All results below come from a machine-learned surrogate that estimates what the named method would give; none is a calculation or measurement. Some random noise has been added.

ML-predicted r²SCAN predicts the dopant segregation energy (best interface site relative to the semiconductor interior, negative if the interface is preferred) for an extra B atom between lattice sites at the interface that Si(100) forms with TiAl (remark: an idealized interface) to be -3.7 eV.
For the Zn_Si substitutional defect at the interface of Os (hcp) on Si(100) (remark: an idealized interface), the ML-predicted r²SCAN interfacial dopant segregation energy is about -1.7 eV.
Note that the ML-predicted HSE pair binding energy (positive if bound) for neutral pair from neutral constituents for Ge on Al's site next to interstitial Hf in zinc-blende AlAs (F-43m) is 0.7 eV.
Result for an interface holding O at 0.61 monolayer coverage between Cr(110) and PbWO₄(101) (scheelite structure) (remark: not checked against measurements), ML-predicted r²SCAN level, relaxed work of separation: about 0.1 J/m².
Estimated dopant segregation energy (positive if the dopant prefers the semiconductor interior to every interface site) for substitutional B on the Si site located at the Si(100)/La₅Si₃ boundary (remark: an idealized interface) (ML-predicted r²SCAN): about -0.4 eV.
For reference, the ML-predicted r²SCAN interface segregation energy (lowest-energy interface site minus semiconductor bulk site) for one Au atom in an interstitial position at the Si(100) face beneath a layer of NbPtSi (relaxed from COD 1522281) (remark: an idealized interface) is -2.07 eV.
Here the relaxed film-substrate work of separation for the NiAl(110)-on-Al-ended Ti₂AlC(0001) (211 MAX structure) interface carrying 9.0 atoms/nm² of Cl (remark: this method has passed no lab check, and failed one on pairs that react) is given by ML-predicted r2SCAN+rVV10 as about 0.42 J/m².
